Surrogate-model predictions

β-silicon nitride, Si_N-Li_i pair / ML-HSE06 hybrid DFT / binding energy (energy cost of separating the pair) for Si_N^- + Li_i^- → (Si_N-Li_i)^2- 0.56 eV
antiferrodistortive strontium titanium oxide, B_Sr-Hf_Ti pair / ML-estimated HSE06 hybrid DFT / binding energy (energy cost of separating the pair) for neutral pair from neutral constituents 0.09 eV